formula	method	remark	electron barrier [eV]
amorphous Si0.6Mg0.4O1.6 on 4H-SiC	ML-r2SCAN with hybrid band edges	a learned potential made the glass; this method failed a lab check	2.07
ErBeO$_{4}$/InP heterojunction	ML-r2SCAN with hybrid band edges	a learned potential made the glass; this method failed a lab check; 4f levels left out	3.12
Tb$_{0.6}$In$_{0.4}$O$_{1.5}$/GaN heterojunction	ML-r2SCAN with hybrid band edges	a learned potential made the glass; this method failed a lab check; 4f levels left out	-0.26
Zr$_{0.7}$Lu$_{0.3}$O$_{1.85}$/InGaAs$_{2}$ heterojunction	ML-r2SCAN with hybrid band edges	a learned potential made the glass; this method failed a lab check	2.53
amorphous Tb0.7Ba0.3O0.98N0.25 on GaAs	ML-r2SCAN with hybrid band edges	a learned potential made the glass; this method failed a lab check; 4f levels left out	1.10
Ca$_{2}$Pr$_{2}$O$_{5}$/GaN heterojunction	ML-r2SCAN with hybrid band edges	a learned potential made the glass; this method failed a lab check; 4f levels left out	1.26
Si$_{0.9}$Ga$_{0.1}$O$_{1.67}$N$_{0.19}$/1L-WSe$_{2}$ heterojunction	ML-r2SCAN with hybrid band edges	a learned potential made the glass; this method failed a lab check	1.81
Hf$_{0.9}$Sr$_{0.1}$O$_{1.16}$N$_{0.5}$/1L-MoS$_{2}$ heterojunction	ML-r2SCAN with hybrid band edges	a learned potential made the glass; this method failed a lab check	2.34
AlO$_{1.29}$N$_{0.14}$/GaP heterojunction	ML-r2SCAN with hybrid band edges	a learned potential made the glass; this method failed a lab check	1.61
Tm$_{0.8}$Tb$_{0.2}$O$_{1.5}$/4H-SiC heterojunction	ML-r2SCAN with hybrid band edges	a learned potential made the glass; this method failed a lab check; 4f levels left out	-0.08
Hf$_{0.6}$Dy$_{0.4}$S$_{1.8}$/GaN heterojunction	ML-r2SCAN with hybrid band edges	a learned potential made the glass; this method failed a lab check; 4f levels left out	0.92
Al$_{0.6}$Ba$_{0.4}$O$_{1.3}$/1L-WS$_{2}$ heterojunction	ML-r2SCAN with hybrid band edges	a learned potential made the glass; this method failed a lab check	3.09
Ga$_{0.8}$Nd$_{0.2}$O$_{1.5}$/InP heterojunction	ML-r2SCAN with hybrid band edges	a learned potential made the glass; this method failed a lab check; 4f levels left out	1.03
amorphous Dy0.9Zr0.1O1.55 on GaN	ML-r2SCAN with hybrid band edges	a learned potential made the glass; this method failed a lab check; 4f levels left out	1.32
amorphous SrO on InGaAs2	ML-r2SCAN with hybrid band edges	a learned potential made the glass; this method failed a lab check	1.82
amorphous Er0.5Ga0.5O0.91N0.39 on monolayer MoTe2	ML-r2SCAN with hybrid band edges	a learned potential made the glass; this method failed a lab check; 4f levels left out	1.44
amorphous Sn0.8B0.2O1.38N0.35 on monolayer MoS2	ML-r2SCAN with hybrid band edges	a learned potential made the glass; this method failed a lab check	0.06
Zn$_{0.9}$Ge$_{0.1}$O$_{1.1}$/4H-SiC heterojunction	ML-r2SCAN with hybrid band edges	a learned potential made the glass; this method failed a lab check	-1.67
Zr$_{0.6}$Y$_{0.4}$S$_{1.1}$N$_{0.47}$/1L-WSe$_{2}$ heterojunction	ML-r2SCAN with hybrid band edges	a learned potential made the glass; this method failed a lab check	0.83
Al$_{0.5}$Ti$_{0.5}$O$_{1.27}$N$_{0.32}$/1L-WSe$_{2}$ heterojunction	ML-r2SCAN with hybrid band edges	a learned potential made the glass; this method failed a lab check	0.10
Mg$_{0.7}$Zr$_{0.3}$O$_{1.3}$/1L-MoS$_{2}$ heterojunction	ML-r2SCAN with hybrid band edges	a learned potential made the glass; this method failed a lab check	3.05
Nb$_{0.6}$Hf$_{0.4}$O$_{2.3}$/GaN heterojunction	ML-r2SCAN with hybrid band edges	a learned potential made the glass; this method failed a lab check	0.98
Ge$_{0.8}$Be$_{0.2}$O$_{1.8}$/4H-SiC heterojunction	ML-r2SCAN with hybrid band edges	a learned potential made the glass; this method failed a lab check	0.19
Zr$_{0.8}$Mg$_{0.2}$O$_{1.8}$/InAs heterojunction	ML-r2SCAN with hybrid band edges	a learned potential made the glass; this method failed a lab check	3.04